Estimated by a model fitted to DFT

* Mo(110) on N-ended Ti3AlN(001) (antiperovskite structure): estimated r2SCAN+rVV10 (remark: this method has passed no lab check, and failed one on pairs that react) work of interfacial separation per unit area 3.8 J m⁻²